These calculated values have been blurred a little, so none is exact

According to approximate hybrid DFT (HSE06), the Ti_{Ga}-Zr_{Ga} associate in monoclinic gallium oxide has a binding energy (positive if they attract) (Ti_Ga(0) + Zr_Ga(+1) → Ti_Ga–Zr_Ga(+1)) of 0.17 eV.

At the approximate hybrid DFT (HSE06) level, the Cl_{C}-C_{i} associate in 4H-silicon carbide (remark: Cl_C–C_i(-1) has rearranged away from the named sites) shows a binding energy (positive if they attract) (Cl_C(0) + C_i(-1) → Cl_C–C_i(-1)) of 3.65 eV.

According to approximate hybrid DFT (HSE06), the N_{S}-Ta_{Mo} associate in 2H-molybdenum disulfide has a binding energy (positive if they attract) (N_S(0) + Ta_Mo(-1) + h⁺ → N_S–Ta_Mo(0)) of 0.35 eV.

At the approximate hybrid DFT (HSE06) level, the V_{Zr}-H_{i} associate in m-zirconia (remark: the host may rearrange around v_Zr–H_i(0)) shows a transition level above valence band (0/-3) of 2.29 eV.

At the approximate hybrid DFT (HSE06) level, Ca on Hf's site next to Y on Hf's site in monoclinic HfO2 [P21/c] (remark: the host may rearrange around Ca_Hf–Y_Hf(-1)) shows a transition level above valence band (-1/-3) of 1.75 eV.

According to approximate hybrid DFT (HSE06), the Li_{Ga}-Be_{i} associate in alpha-gallium nitride (remark: Li_Ga–Be_i(0) can rearrange into a lower defect; Li_Ga–Be_i(0) is lower with its parts further apart; Li_Ga–Be_i can rearrange into a lower defect) has a binding energy (positive if they attract) (between neutral defects) of 8.63 eV.

At the approximate hybrid DFT (HSE06) level, the Mg_{B}-V_{N} associate in boron nitride (BN) [F-43m] (remark: v_N can rearrange into a lower defect) shows a binding energy (positive if they attract) (between neutral defects) of 7.34 eV.

At the approximate hybrid DFT (HSE06) level, the point defect Li_{Be} in wurtzite beryllium oxide shows a transition level above valence band (+1/0) of 1 eV.

At the approximate hybrid DFT (HSE06) level, Zn on Al's site in α-Al2O3 [R-3c] shows a transition level above valence band (0/-1) of 0.77 eV.

At the approximate hybrid DFT (HSE06) level, the N_{O}-Y_{Hf} associate in ordered Hf0.5Zr0.5O2 [Pc] (an ordered alloy) shows a transition level above valence band (+3/+2) of 1.3 eV.

At the approximate hybrid DFT (HSE06) level, the F_{O}-V_{Hf} associate in zircon-type hafnium silicate shows a binding energy (positive if they attract) (between neutral defects) of 5.83 eV.

According to approximate hybrid DFT (HSE06), the Al_{Ge}-As_{Ge} associate in diamond-cubic germanium has a binding energy (positive if they attract) (Al_Ge(-1) + As_Ge(+1) → Al_Ge–As_Ge(0)) of -0.04 eV.

According to approximate hybrid DFT (HSE06), the Hf_{Al}-Zr_{Al} associate in wurtzite aluminum nitride has a binding energy (positive if they attract) (between neutral defects) of 1.78 eV.

According to approximate hybrid DFT (HSE06), the Sn_{Zn}-V_{Zn} associate in wurtzite zinc oxide has a transition level above valence band (+1/0) of 0.78 eV.

At the approximate hybrid DFT (HSE06) level, the N_{O}-V_{O} associate in cubic yttrium oxide [Ia-3] shows a binding energy (positive if they attract) (N_O(+2) + v_O(+2) → N_O–v_O(+4)) of -0.48 eV.

At the approximate hybrid DFT (HSE06) level, the B_{Si}-Li_{i} associate in diamond cubic silicon [Fd-3m] shows a binding energy (positive if they attract) (Fermi level at the valence band's top) of 0.55 eV.

According to approximate hybrid DFT (HSE06), O on N's site next to interstitial H in beta-Si3N4 [P63/m] (remark: the host may rearrange around O_N–H_i(-4); some electrons of O_N–H_i(-4) may be the host's own; O_N–H_i(-4) may not be converged; the host may rearrange around O_N(-3); some electrons of O_N(-3) may be the host's own) has a binding energy (positive if they attract) (Fermi level at the conduction band's bottom) of -0.62 eV.

At the approximate hybrid DFT (HSE06) level, the C_{O}-Cu_{i} associate in alpha-quartz silica (remark: the host may rearrange around C_O–Cu_i(-3); C_O–Cu_i(-3) may not be converged; the host may rearrange around Cu_i(-1)) shows a binding energy (positive if they attract) (C_O(-2) + Cu_i(-1) → C_O–Cu_i(-3)) of 0.1 eV.